Machine-learning estimates (not calculations)

Q: What does ML-DFT (r2SCAN) give for La<sub>2</sub>Zn<sub>3</sub>Ga<sub>5</sub> in Ibam, #72?
A: The electrical resistivity at 300 K is 23.5 μΩ cm.

Q: What does ML-DFT (r2SCAN) give for amorphous (HfO<sub>2</sub>)<sub>0.81</sub>(SrO)<sub>0.19</sub> (remark: a learned potential made the glass)?
A: The static dielectric constant ε<sub>0</sub> is 17.4.

Q: What does ML-r2SCAN+rVV10 give for Bi<sub>2</sub>InSe<sub>4</sub> in R-3m, #166?
A: The bulk elastic modulus is 37.6 GPa.

Task: estimate the ML-DFT (r2SCAN) result for crystalline Os on amorphous ZrO2 (remark: a learned potential made the glass).
Answer: unrelaxed W<sub>sep</sub> 1.74 J/m²

Task: estimate the ML-DFT (r2SCAN) result for La<sub>2</sub>Pd<sub>5</sub>Ga in I4mm, #107.
Answer: E<sub>f</sub> -0.82 eV atom⁻¹

Q: What does ML-hybrid DFT (HSE06) give for Fr4K2Rb2AgCl9 in P-1?
A: The predicted VBM–CBM gap is 4.68 eV.

Q: What does ML-hybrid DFT (HSE06) give for C<sub>12</sub>H<sub>14</sub>N<sub>4</sub>NiO<sub>6</sub> in P-1, #2?
A: The predicted VBM–CBM gap is 3.85 eV.

Task: estimate the ML-DFT (r2SCAN) result for Co<sub>3</sub>InH<sub>2</sub> in P4mm, #99.
Answer: G 70 GPa

Q: What does ML-RPBE give for a TaFe(01-18) slab in R-3m, #166?
A: The adsorption energy of atomic hydrogen at the GGA-RPBE level is -0.81 eV.

Task: estimate the ML model of a dielectric-dependent hybrid+SOC result for the NaSbO<sub>3</sub>/LaScO<sub>3</sub> heterojunction on KNb<sub>0.5</sub>Sb<sub>0.5</sub>O<sub>3</sub>(001) (remark: this method failed a lab check).
Answer: hole barrier from NaSbO<sub>3</sub> into LaScO<sub>3</sub> -0.66 eV

Task: estimate the ML-r2SCAN with HSE06 band edges result for a C substitutional on O in Mg<sub>2</sub>ZnO<sub>3</sub> in Cmc2<sub>1</sub>, #36 (remark: further charges may be stable).
Answer: donor level (+/0) above E<sub>v</sub> 1.96 eV

Q: What does ML-r2SCAN+D3 give for amorphous Ga<sub>5</sub>Ge<sub>22</sub>Si<sub>14</sub>Te<sub>25</sub>S<sub>34</sub> (remark: a learned potential made the glass)?
A: The predicted band gap excluding tail states is 1.54 eV.